Surrogate-model predictions

| Compound | Functional | Remark | Interface separation energy [J/m^2] |
|---|---|---|---|
| Sr(001) on Ta2Si(112) (CuAl2 structure) | estimated r2SCAN+rVV10 | this method has passed no lab check, and failed one on pairs that react | 1.84 |